Estimates, from a fitted model

For each compound: ML-estimated cell parameter a [angstroms]; ML-estimated Debye temperature Θ_D [kelvins]; ML-estimated enthalpy of formation [eV/atom]; ML-estimated melting point [K]
Ba15BiB3N9F15 [P63/m, No. 176] | 8.45 220 -2.63 1318
Sm3TiSe2N3 [R-3, No. 148] | 5.564 310 -1.91 1945
Ti5Bi4 [P63/mcm, No. 193] | 9.31 210 -0.35 1445
YPtGe [P-62m, No. 189] | 6.53 290 -1.16 1954
Sr8Al16Ge30 [Pm-3n, No. 223] | 9.49 290 -0.34 1022
NaCd0.8Zn0.2FeF6 [P-31c, No. 163] | 6.36 340 -2.62 978
Ho10Al3Ru [P63/mmc] | 9.11 230 -0.35 1317
Gd1.9Y0.1O3 [Ia-3, No. 206] | 11.30 380 -3.79 2495